{"formula": "amorphous Pd36Fe34Si30 alloy (at.%)", "xc": "ML-r²SCAN", "remark": "a learned potential made the glass; the modulus is about 15% above a fully relaxed glass's", "elastic modulus (E) [GPa]": 120}
{"formula": "Sr4Lu3Al3Ag8Au2O20", "sg": "P2_1, monoclinic", "case": "Ag_{Al}", "xc": "ML-r2SCAN with HSE06 band edges", "remark": "further charges may be stable", "transition level ε(+1/0) measured from the VBM [eV]": 0.5}
{"formula": "Fm-3m CsF(100)/Fm-3m TiN(100) stack", "xc": "ML-r2SCAN+rVV10", "remark": "this method failed a lab check", "separation work [J m⁻²]": 0.6}
{"formula": "Ti2Te3", "sg": "R-3, rhombohedral", "xc": "ML-r2SCAN+rVV10", "predicted energy gap [eV]": 0.0}